# Values estimated by a neural network for real and hypothetical materials (not calculations)

* NaBiCl$_4$ in P2/c, monoclinic: ML-r2SCAN+rVV10 CBM effective mass 1.26 m0
* Co$_3$Mn$_3$Sb$_2$O$_{16}$ in P1, triclinic: ML-r2SCAN+U CBM effective mass 7.5 m0
* CdPtO$_2$(OH)$_2$ in P2$_1$/c, monoclinic: ML-r2SCAN+rVV10 CBM effective mass 1.12 m0
* Cs$_2$TiTe$_2$S in C2/m, monoclinic: ML-r2SCAN+rVV10 CBM effective mass 4.0 m0